Learned estimates of DFT results for known or invented materials (not simulated directly).

Crystal  Space group  Functional  Result
Ca2Y12Se7O14  R-3, #148  ML-r2SCAN+rVV10  average volume per atom 18 Å^3/atom
Ba3NbO4  Pm-3m, #221  ML-r²SCAN  phonon free energy at 1000 K -360 meV atom⁻¹